Values estimated by a neural network for real and hypothetical materials (not first-principles results):

At the ML-r2SCAN level, the (112) surface of Zn7In5 (P4/mmm) shows a surface energy of 0.45 J/m².
At the ML-r2SCAN level, the Ag_Pd–Pd_Ag double antisite in trigonal Pd2Ag3 (P-3m1) (charge: 0) shows an energy to exchange two nearby atoms of 0.03 eV.
According to ML-r2SCAN, the C_Co–Co_C double antisite in orthorhombic Co2C (Fddd) (charge: 0) has an energy to exchange two nearby atoms of 4.87 eV.
According to ML-r2SCAN, triclinic Mo5ReAsTe7 (P-1) has a predicted band gap of 0.07 eV.
At the ML-r2SCAN+rVV10 with HSE06 band edges level, the rhombohedral MoS2(0001)/KF(100) heterointerface shows a valence offset (film less substrate) of 2.29 eV.
At the ML-r2SCAN level, BaMn3S4 (P3121) shows an electronic permittivity of 5.53.
At the ML-r2SCAN+rVV10 level, a neutral Mg vacancy defect in trigonal Al2GeMg2 (P-3m1) (μ_Mg at the Mg-rich limit) shows a formation energy of 0.54 eV.
According to ML-r2SCAN+rVV10 with HSE06 band edges, RuSe2(100) with a ZrRh3(110) overlayer (remark: this method failed a lab check) has an electron barrier of -0.06 eV.
At the ML-r2SCAN level, amorphous Hf77Zn14Zr9 oxide (remark: a learned potential made the glass) shows a static dielectric constant of 19.5.
According to ML-r2SCAN, CrFeRuP (F-43m) has a formation energy of -0.20 eV per atom.
At the ML-r2SCAN+rVV10 with HSE06 band edges level, LiCl(100) with a NbPd3(112) overlayer, coincidence cell 2 (remark: this method failed a lab check) shows an electron barrier of 3.56 eV.
According to ML-r2SCAN, trigonal LuNb2V4C5Se4 (P-3) has a resistivity at 300 K of 99 μΩ cm.
At the ML-r2SCAN level, a neutral Ga vacancy defect in cubic In4Ga9Co2Sb3 (Fm-3m) (μ_Ga at the Ga-rich limit) shows a formation energy of 0.22 eV.
At the ML-r2SCAN level, a FeGe/4H-SiC(0001) Schottky junction shows an interface energy of 2.21 J/m².
At the ML-r2SCAN+rVV10 level, Ta66Ba21Sb13 glass (remark: a learned potential made the glass) shows a Young's modulus of 54 GPa.
According to ML-r2SCAN, Ag and Ge on each other's sites in Ta4Ag6Ge11 (C2/m) (charge: 0) has an energy to exchange two nearby atoms of 0.53 eV.